Machine-learning estimates, not calculations

[ML-HSE] corundum (alumina), Sr–Hf defect pair (Sr_Al–Hf_Al): pair binding energy (isolated defects minus complex) for Hf_Al′ + Sr_Al′ → (Hf_Al–Sr_Al)′′ = 0.09 eV
[surrogate HSE] low quartz (silica), Zn–Sn defect pair (Zn_Si–Sn_Si): pair binding energy (isolated defects minus complex) for Sn_Si× + Zn_Si′′ → (Sn_Si–Zn_Si)′′ = 0.08 eV
[ML-predicted HSE] hexagonal lanthanum oxide (space group P-3m1), Si–Al defect pair (Si_La–Al_La): pair binding energy (isolated defects minus complex) for Fermi level at the conduction band minimum = -0.15 eV
[ML-estimated HSE] diamond-cubic germanium, Mg–Ga defect pair (Mg_Ge–Ga_Ge): pair binding energy (isolated defects minus complex) for neutral pair from neutral constituents = -0.08 eV
[estimated HSE] zincite (zinc oxide), Co–Cu defect pair (Coᵢ–Cu_Zn): pair binding energy (isolated defects minus complex) for Cu_Zn× + Coᵢ•• → (Cu_Zn–Coᵢ)•• = 0.44 eV
[ML-HSE] 4H-SiC (space group P63mc), Ca on C's site next to Mg on Si's site: pair binding energy (isolated defects minus complex) for Ca_C•• + Mg_Si× → (Ca_C–Mg_Si)•• = 3.31 eV
[surrogate HSE] rutile TiO2 (space group P42/mnm), Be on Ti's site next to F on O's site: pair binding energy (isolated defects minus complex) for Be_Ti′′ + F_O• → (Be_Ti–F_O)′ = 0.33 eV
[ML-estimated HSE] wurtzite AlN (space group P63mc), S on N's site next to Sr on Al's site: pair binding energy (isolated defects minus complex) for S_N• + Sr_Al• → (S_N–Sr_Al)•• = -0.06 eV
[ML-HSE] cubic gallium arsenide, Na–F defect pair (Naᵢ–Fᵢ): pair binding energy (isolated defects minus complex) for Fᵢ′ + Naᵢ• → (Fᵢ–Naᵢ)× = 0.53 eV
[ML-estimated HSE] beta-Ga2O3 (space group C2/m), Li on Ga's site next to W on Ga's site: pair binding energy (isolated defects minus complex) for Fermi level in the middle of the gap = 2.47 eV
[ML-HSE] MgO (space group Fm-3m), Cu on Mg's site next to interstitial Fe: pair binding energy (isolated defects minus complex) for Cu_Mg′ + Feᵢ× → (Cu_Mg–Feᵢ)′ = 0.67 eV
[estimated HSE] bixbyite indium oxide, Mo–Be defect pair (Mo_In–Be_In): pair binding energy (isolated defects minus complex) for Fermi level at the host's own trapped hole's level = -0.29 eV
[ML-estimated HSE] zinc-blende SiGe (space group F-43m), Sn on Si's site next to interstitial Mn, an ordered alloy: pair binding energy (isolated defects minus complex) for Sn_Si× + Mnᵢ× → (Sn_Si–Mnᵢ)× = 0.09 eV
[ML-estimated HSE] h-boron nitride (space group P6₃/mmc), C–As defect pair (C_B–As_N): pair binding energy (isolated defects minus complex) for neutral pair from neutral constituents = 1.47 eV
[ML-predicted HSE] CuAu-I ordered GaInAs₂, Ti–Te defect pair (Ti_In–Te_As), an ordered alloy: pair binding energy (isolated defects minus complex) for neutral pair from neutral constituents = -0.37 eV
[surrogate HSE] diamond (carbon), F–vacancy defect pair (Fᵢ–V_C): pair binding energy (isolated defects minus complex) for V_C′ + Fᵢ′ → (V_C–Fᵢ)′′ = 2.84 eV